Predictions of a model fitted to DFT for possibly hypothetical materials (not simulated directly)

At the ML-DFT-r2SCAN level, Ba8Mn3Ga4Cu9Sn16 [Pmm2] shows a shear modulus of 31.4 GPa.